Estimates for ideal, clean interfaces

crystal & method & remark & result \\
\hline
Pca21 HfO2(100) on R-3c TeO3(01-12) & ML-estimated r2SCAN+rVV10 & - & work of separation per unit area 2.8 J/m² \\
I4$_1$md TaP (001) on top of R$\bar{3}$m As (0001) & ML-estimated r2SCAN+rVV10 & - & work of separation per unit area 2.9 J/m² \\
Cmcm TiSi$_2$ (010) on top of Fm$\bar{3}$m VH$_2$ (111) & ML-estimated r2SCAN+rVV10 & - & work of separation per unit area 2.8 J/m² \\
R3m MoS2(0001) on P-4m2 InGaP2(100) [zincblende (110)] & ML-estimated r2SCAN+rVV10 & - & work of separation per unit area 0.3 J/m² \\
P6$_3$/mmc Cr$_2$AlC (10$\bar{1}$0) on top of P6$_3$/mmc Co (0001) & ML-estimated r2SCAN+rVV10 & - & work of separation per unit area 2.7 J/m² \\
Zn(0001) on Al2SiO5(001) (andalusite structure) & ML-estimated r2SCAN+rVV10 & this method failed a lab check: a work of adhesion's change between two substrates & interface separation energy 0.6 J/m² \\
P63/mmc NbSe2(0001) on P-3m1 Pd3P2S8(0001) & ML-estimated r2SCAN+rVV10 & this method failed a lab check: work of separation & work of separation per unit area 0.1 J/m² \\
Pnma IrSi(011) on P-6m2 MoP(10-11) & ML-estimated r2SCAN+rVV10 & - & work of separation per unit area 3.2 J/m² \\
Pa$\bar{3}$ PdAs$_2$ (110) on top of I4/mmm Bi$_2$O$_2$Se (103) & ML-estimated r2SCAN+rVV10 & this method failed a lab check: work of separation & work of separation per unit area 0.7 J/m² \\
P4$_1$2$_1$2 SiO$_2$ (101) on top of P$\bar{3}$m1 SrMg$_2$Sb$_2$ (10$\bar{1}$1) & ML-estimated r2SCAN+rVV10 & - & work of separation per unit area 1.7 J/m² \\
Cd (0001)/YOF (0001) (rhombohedral oxyfluoride type) stack & ML-estimated r2SCAN+rVV10 & this method failed a lab check: a work of adhesion's change between two substrates & interface separation energy 0.4 J/m² \\
Pm$\bar{3}$m Ni$_3$Si (110) on top of P6$_3$/mmc Be (0001) & ML-estimated r2SCAN+rVV10 & - & work of separation per unit area 4.4 J/m² \\
Zr (0001)/Mo$_5$Si$_3$ (101) (W5Si3 type) stack & ML-estimated r2SCAN+rVV10 & this method has passed no lab check, and failed one on pairs that react & interface separation energy 4.4 J/m² \\
P$\bar{3}$1m PbSb$_2$O$_6$ (10$\bar{1}$2) on top of Pm$\bar{3}$m Ca$_3$SnO (110) & ML-estimated r2SCAN+rVV10 & - & work of separation per unit area 2.5 J/m² \\
P$\bar{3}$m1 Ni$_2$In$_3$ (10$\bar{1}$0) on top of P6$_3$mc CdS (10$\bar{1}$0) & ML-estimated r2SCAN+rVV10 & this method failed a lab check: work of separation & work of separation per unit area 1.1 J/m² \\
Im-3m Nb(110) on Pm-3m LiTl(110) & ML-estimated r2SCAN+rVV10 & - & work of separation per unit area 2.1 J/m² \\